Surrogate-model predictions

RhTe(10-10) on a GdScO3(110) substrate | ML-estimated r²SCAN+rVV10 (remark: this method failed a lab check: work of separation) | interfacial work of separation: 0.61 J m-2